Estimates, from a fitted model

Columns: ML-estimated α_L [10⁻⁶/K]; ML-estimated highest phonon frequency [cm⁻¹]; ML-estimated characteristic Debye temperature [K]; ML-estimated bulk modulus [GPa]
TlInO2 is 11.6, 506, 240, 90
Mn0.67Zn0.33O is 10.8, 466, 490, 150
Ca0.7Sr0.3I2O6 is 24.2, 794, 250, 36
K3Ba3AlSb4 is 22.2, 277, 160, 24
TaC0.9108Si0.0792 is 7.3, 712, 540, 320
Zr3SnS8 is 11.6, 356, 260, 40
InLu2Sn2 is 15.7, 179, 200, 66
Ti3Si0.51Ge0.49C2 is 9.3, 682, 730, 170
ScSe2 is 13.4, 276, 270, 55
Lu2MoO5 is 8.0, 780, 420, 170
potassium digermanate (K2Ge2O5) is 15.1, 914, 340, 46
CdBr is 38.0, 184, 140, 21
AsI2 [P2_1/c, no. 14] is 32.8, 227, 120, 12
Ta0.9Nb0.1C0.98 is 7.1, 643, 610, 340
K0.94Ti0.7Ni0.3O2 [R-3m, no. 166] is 14.9, 752, 430, 90
Ir0.8Rh0.2 is 6.8, 208, 420, 330